NaInSe2 (sodium indium selenide) in Fd-3m, neutral In-site vacancy (V_In), In-rich by ML-r²SCAN+rVV10 -> defect formation enthalpy ΔH_f 4.22 eV
LuVF6 (lutetium vanadium fluoride) in C2/m by ML-r²SCAN+U -> B_0 42.7 GPa
RbTe6 (rubidium telluride) in C2/c by ML-r²SCAN -> B_0 16.6 GPa
amorphous magnesium silicon tantalum oxide (Mg0.63Si0.29Ta0.08O1.41) by ML-r²SCAN (remark: a learned potential made the glass) -> per-atom formation energy -2.93 eV atom⁻¹
InAs1−xPx (x = 0.8125)/In0.25Al0.75As0.5625Sb0.4375 heterostructure, (001) orientation, at the in-plane lattice constant of InP by ML-HSE06 with spin–orbit coupling (remark: this method failed a lab check) -> band offset VBM(InAs0.1875P0.8125) − VBM(In0.25Al0.75As0.5625Sb0.4375) -0.46 eV
Pr-Ga compound Pr9Ga4 in P-42m by ML-GGA-PBEsol -> formation enthalpy -0.39 eV atom⁻¹
two-layer TaIrCl4 by ML-r²SCAN+rVV10 (remark: this method failed a lab check) -> work of separation 0.233 J m⁻²
amorphous Si37Y26Ba19Ni18 oxide by ML-r²SCAN+rVV10 (remark: a learned potential made the glass) -> energy of formation ΔE_f -3.18 eV atom⁻¹
interface between LaCu2 and BeTe(001) by ML-r²SCAN with HSE06 band edges (remark: this method failed a lab check) -> electron barrier height 1.26 eV
Pnma Na2S5(110) on P-421m BaTe3(001) by ML-r²SCAN+rVV10 (remark: this method failed a lab check) -> work of separation 0.26 J m⁻²
Zr-Nb-Cu compound ZrNb2Cu12 in P2/m by ML-r²SCAN -> shear elastic modulus 56 GPa
Rh2S2BrCl in Cm by ML-r²SCAN+rVV10 -> formation enthalpy -0.66 eV atom⁻¹
Ta(110) on Mg2SiO4(100) by ML-r²SCAN+rVV10 with HSE06 band edges -> electron barrier height 2.48 eV
I-42d CuInTe2(001) on Cmcm Hf3AlN(021) by ML-r²SCAN+rVV10 (remark: this method failed a lab check) -> work of separation 2.49 J m⁻²
Mg-Ag-Zn-Ga compound MgAg2Zn2Ga2 in C2/m by ML-r²SCAN -> formation enthalpy -0.01 eV atom⁻¹
Pb(111) on O-terminated PtCoO2(01−11) by ML-r²SCAN+rVV10 (remark: this method failed a lab check) -> work of separation 1.54 J m⁻²
K3Sc2NpS6 (potassium scandium neptunium sulfide) in C2/m, temperature: 300 by ML-r²SCAN -> isotopically pure average lattice thermal conductivity at room temperature (r2SCAN, BTE) 3.4 W/m-K
trigonal SnSe2(0001) on tetragonal BaMoO4(101) by ML-r²SCAN+rVV10 (remark: this method failed a lab check) -> work of separation 0.24 J m⁻²
Sr(001) on Ta-ended Ta2N(0001) (ε-Fe2N structure) by ML-r²SCAN+rVV10 (remark: this method failed a lab check) -> work of separation 1.97 J m⁻²
ML BiOBr on a Ti(11-20) electrode by ML-r²SCAN+rVV10 -> unrelaxed W_sep 1.77 J m⁻²
Ni2O3 (nickel oxide) in R-3c, (12-32)-oriented surface by ML-r²SCAN -> r2SCAN-calculated chlorine adsorption energy ΔE_Cl -0.14 eV
amorphous Si51Zn32Ir17 oxide by ML-r²SCAN with HSE06's shift (remark: a learned potential made the glass; this method failed a lab check) -> predicted optical band gap E_g from the Tauc plot 4.39 eV
Ba-Mg-Cu compound Ba4Mg3Cu2 in C2/m by ML-r²SCAN -> shear elastic modulus 8.3 GPa
SrSnxTi1−xO3 (x = 0.25)/YInO3 heterostructure, (001) orientation, at the in-plane lattice constant of SrTiO3 by an ML model of a dielectric-dependent hybrid with spin–orbit coupling (remark: this method failed a lab check) -> band offset VBM(SrSn0.25Ti0.75O3) − VBM(YInO3) -0.19 eV
La2ScAl2In4Rh3 in P2/m by ML-r²SCAN -> shear elastic modulus 40.2 GPa
Au(001) on Al-terminated Ti2AlC(0001) by ML-r²SCAN+rVV10 (remark: this method failed a lab check) -> work of separation 3.21 J m⁻²
Ag-Pt-Y compound AgPtY in Imma by ML-r²SCAN+rVV10 -> B_0 122 GPa
Rb2IrI4Cl2 in C2/m by ML-r²SCAN+rVV10 -> predicted energy gap 0.00 eV
RbDyS2 (rubidium dysprosium sulfide) in R-3m, N at the S position (N_S) by ML-r²SCAN+rVV10 with HSE06 band edges (remark: further charges may be stable; 4f levels left out) -> donor level (+1/0) above E_v 0.71 eV
P63/mmc Co(0001) on R-3m RbYS2(10-14) by ML-r²SCAN+rVV10 (remark: this method failed a lab check) -> work of separation 1.11 J m⁻²
NaGe3AsP2 in Pmc21 by ML-r²SCAN+rVV10 -> effective mass of holes 0.79 mₑ
NaNbSe3 (sodium niobium selenide) in P212121, temperature: 300 by ML-r²SCAN+rVV10 -> isotopically pure average lattice thermal conductivity at room temperature (r2SCAN, BTE) 0.96 W/m-K